Surrogate-model predictions

{"formula": "BaAg5 (11-21) [P6/mmm]/YCo5 (10-10) [P6/mmm]", "xc": "surrogate r²SCAN+rVV10", "ideal work of separation (W_sep) [J/m^2]": 2.46}